Estimates, from a fitted model

# ML-estimated coefficient of thermal conductivity [W/mK]; ML-estimated nanoindentation hardness [GPa]; ML-estimated highest phonon frequency [cm⁻¹]; ML-estimated Debye temperature Θ_D [K]
Cu3TaS3.9Se0.1, 3.39, 3.0, 416, 257
PdBiSCl2, 0.93, 1.2, 392, 177
SnTe$_5$, 4.67, 0.75, 166, 144
Zn$_2$Sr$_3$TeO$_8$, 1.67, 6.3, 716, 406
Zn$_{0.84}$Be$_{0.16}$Se, 4.67, 2.1, 468, 285
I4/mmm KMnAgS2, 1.12, 1.1, 304, 225
Ca$_{3.04}$Tm$_{0.96}$Bi$_3$, 1.19, 1.9, 199, 195
PO2, 5.0, 5.2, 1339, 350
Sc$_{0.98}$Yb$_{0.02}$BS$_3$, 4.52, 3.3, 909, 365
AgCr5Se8, 1.69, 3.3, 299, 234
TaHoLa$_2$O$_7$, 1.10, 7.6, 831, 411
Ga2GeSe5, 1.93, 3.3, 304, 234
Zr$_{0.72}$Hf$_{0.4}$Ir$_{0.98}$Sb$_{0.9}$, 5.9, 7.7, 219, 278
BiZnK, 2.11, 1.2, 171, 171
Bi$_{2.4}$As$_{1.6}$Te$_3$, 0.61, 0.74, 163, 164
CuCo$_{0.1}$Sn$_{1.9}$S$_4$, 1.28, 2.5, 348, 263
Ag$_3$V$_3$NaF$_{19}$, 0.80, 2.0, 738, 223
Cu$_3$NbS$_{3.41}$Te$_{0.59}$, 2.57, 3.7, 430, 278
AgBiI$_6$K$_2$, 0.294, 0.64, 154, 120
SmLaAs$_2$, 2.27, 4.3, 188, 284
P$_{0.01}$W$_{0.99}$S$_2$, 105, 6.9, 454, 251
Cu$_3$NbS$_{3.61}$Se$_{0.39}$, 2.97, 3.5, 435, 289
P$_{0.23}$N$_{0.77}$, 17.1, 5.9, 1826, 440
VBFe$_2$, 35.4, 15, 566, 682
Ba$_2$K$_2$SiF$_{10}$, 1.40, 1.6, 621, 297
Si$_{0.9}$Pb$_{0.1}$, 12.0, 6.9, 518, 429
TlCuPSe2.97S0.03, 0.61, 1.2, 458, 161
SnCl$_4$, 1.25, 0.56, 402, 135
Bi$_3$AgSe$_5$, 0.63, 0.9, 169, 158
Sm3Cu9(OH)19Cl8, 2.14, 3.0, 2735, 343
La$_2$BaSe$_4$, 1.07, 2.3, 198, 219
MoN$_{0.817}$O$_{0.043}$, 16.8, 20, 669, 575